This document contains no calculations or measurements, only machine-learned estimates of what each named method would give. Some random noise has been added.

Entry for a vacant site bordered by one Sn in substitutional positions in Si with the Ag_i defect attached: ML-predicted HSE trapping energy (energy released when the neutral cluster binds one more neutral interstitial) = 3.7 eV.
With ML-predicted HSE, the stepwise interstitial binding energy for the Hf_i defect attached to the Al2V cluster in Ge (germanium) (remark: all defects neutral) is 2.2 eV.
Question: For a complex of a Hf-for-Ge substitution and a Sb-for-Ge substitution (Hf_{Ge}–Sb_{Ge}) in zinc blende Si₀.₅Ge₀.₅ (F-43m, No. 216, atomically ordered alloy), what is the E_b (positive = bound) for neutral pair from neutral constituents in ML-predicted HSE? Answer: 0.69 eV.
Evaluating the incremental binding energy (separate cluster and interstitial minus the combined complex, all neutral) for the vacancy-centred Zn3V cluster in diamond cubic Si after capturing an extra Zr atom between lattice sites with ML-predicted HSE gives 2.4 eV.
The binding energy (positive if they attract) (between neutral defects) obtained with ML-predicted HSE for calcium on the germanium site next to hafnium on the germanium site (Ca_Ge–Hf_Ge) in zinc blende SiGe (atomically ordered alloy) is 1.3 eV.
What does ML-predicted HSE give for the binding energy (positive if they attract) (between neutral defects) of a substitutional calcium atom paired with a substitutional palladium atom in silicon? 1.6 eV.
Entry for a Ti–H defect pair (Ti_i–H_Ge) in diamond-cubic Ge (No. 227): ML-predicted HSE pair binding energy (positive = bound) for neutral defects = 2.54 eV.
Entry for interstitial C next to interstitial O in zinc-blende SiGe (F-43m, an ordered alloy): ML-predicted HSE binding energy of the complex (neutral defects, energy cost of separating the pair) = 0.4 eV.
The short answer is that the ML-predicted HSE pair binding energy (positive = bound) for neutral pair from neutral constituents for a defect pair of zinc at an interstitial site and a tantalum-for-germanium substitution in zinc-blende SiGe (an ordered alloy) is 1.4 eV.
If you need the pair binding energy (> 0 is attractive) for neutral pair from neutral constituents for H on Ge's site next to Sr on Ge's site in diamond-cubic Ge (Fd-3m), ML-predicted HSE gives 2.7 eV.
Modelling a substitutional Bi atom adjacent to interstitial C in diamond-cubic germanium (Fd-3m, cubic) with ML-predicted HSE, one finds that the binding energy (positive if they attract) (between neutral defects) is 0.5 eV.
ML-predicted HSE puts the attachment energy (one extra neutral interstitial joining a neutral cluster, positive if bound) for the Fe_i defect trapped by a monovacancy with one N substituted in its first shell in diamond cubic Si (Fd-3m) at 3.2 eV.
[ML-predicted HSE] The interstitial detachment energy (cost of moving the added interstitial far from the cluster, all species neutral) for the defect in Ge made by adding a single S interstitial to a vacancy with one P on neighbouring lattice sites is 3.39 eV.
The short answer is that the ML-predicted HSE association energy (neutral defects, energy cost of separating the pair) for As on Si's site next to Sn on Si's site in diamond cubic Si (Fd-3m) is about 0.3 eV.
For the dopant-decorated vacancy SnV in silicon after capturing one Ag atom in an interstitial position, the incremental binding energy (separate cluster and interstitial minus the combined complex, all neutral) at the ML-predicted HSE level of theory is about 3.86 eV.
For a system consisting of Ba_Ge-P_Si in zinc blende SiGe (ordered alloy structure), the ML-predicted HSE pair binding energy (> 0 is attractive) for neutral defects is about 2.20 eV.
The ML-predicted HSE data give the binding energy for neutral pair from neutral constituents (positive if bound) for the Cᵢ–Niᵢ center in Si (elemental silicon) as 1.26 eV.
The ML-predicted HSE prediction for the binding energy Eb for neutral pair from neutral constituents (energy cost of separating the pair) of the Ta_Si-Ba_Si complex in Si is 3.4 eV.
